Estimated by a model fitted to DFT

| crystal | symmetry | case | theory | remark | result |
|---|---|---|---|---|---|
| 4H-SiC | - | first-neighbour pair formed by Hf on the C sublattice and the Sc-on-Si substitution | surrogate HSE06 | - | binding energy associated with Hf_C(+1) + Sc_Si(-1) → Hf_C–Sc_Si(0) 1.12 eV |
| β-Ga2O3 | C2/m | one Ge atom in place of a host Ga atom and Se occupying one O site side by side | surrogate HSE06 | - | complex binding energy with E_F at the conduction band's bottom -0.07 eV |
| monoclinic HfO2 | - | hafnium vacancy next to interstitial sodium | ML-estimated HSE06 | - | binding energy associated with v_Hf(+1) + Na_i(+1) → v_Hf–Na_i(+2) 1.48 eV |
| α-quartz SiO2 | - | Cd atom at an interstitial site carrying total charge 0 | surrogate HSE06 | - | migration enthalpy 0.14 eV |
| wurtzite AlN | - | nearest-neighbour pair of substitutional In on the Al site and substitutional S on the N site | ML-predicted HSE06 | - | neutral binding energy 0.2 eV |
| monoclinic ZrO2 | P21/c | first-neighbour pair formed by substitutional Ga on the Zr site and substitutional Mo on the Zr site | ML-estimated HSE06 | - | pair binding energy at total charge +3 0.02 eV |
| α-Al2O3 | - | 1NN complex of Sb on the Al sublattice with substitutional Zn on the Al site | ML-predicted HSE06 | - | binding energy (positive if they attract) (between neutral defects) 4.08 eV |
| InGaZnO4 | P2/m | substitutional W on the In site next to Ta substituting for In, an ordered alloy | surrogate HSE06 | - | fixed-charge binding energy (q = +5) -1.3 eV |
| zinc-blende GaAs | - | La on the Ga sublattice immediately neighbouring one Nb atom in place of a host Ga atom | ML-HSE06 | shallow levels aren't counted | location of ε(+2/+1) above the valence band edge 0.43 eV |
| silicon | - | Li on Si's site next to Sn on Si's site | surrogate HSE06 | - | binding energy (attraction positive) for Li_Si(+1) + Sn_Si(0) → Li_Si–Sn_Si(+1) 0.75 eV |
| rock-salt MgO | - | S on O's site next to interstitial Cu | ML-HSE06 | - | pair binding energy at total charge +1 0.5 eV |
| ZnSe | - | vacancy-assisted Y on Zn sites (with V_Zn) in the -1 charge state, zinc-blende | surrogate HSE06 | - | kinetic barrier to long-range diffusion 1.63 eV |
| rutile GeO2 | P42/mnm | 1NN complex of an extra C atom between lattice sites with a single N atom replacing O | ML-estimated HSE06 | - | complex binding energy, N_O(-1) + C_i(0) → N_O–C_i(-1) 0.95 eV |
| wurtzite GaN | - | one Cu atom in an interstitial position and substitutional O on the N site on neighbouring sites | ML-HSE06 | - | binding energy (positive if they attract) (between neutral defects) 1.18 eV |
| 2H-WSe2 | P63/mmc | C in place of one Se atom paired with Sr on the W site | ML-estimated HSE06 | shallow levels aren't counted | thermodynamic charge transition level (-2/-3) from the valence band 1.39 eV |
| zinc-blende GaSb | - | nearest-neighbour pair of Hf on the Ga sublattice and As occupying one Ga site | ML-HSE06 | - | binding energy (Fermi level at the conduction band's bottom) 0.23 eV |